Approximate values from a learned model for materials that may not exist (not calculations).

Q: What does ML-r2SCAN+rVV10 with HSE06 band edges give for R-3c AlF3(10-14) on P-4m2 InGaP2(100) [zincblende (110)]?
A: The valence-band offset (film minus the substrate) is -6.72 eV.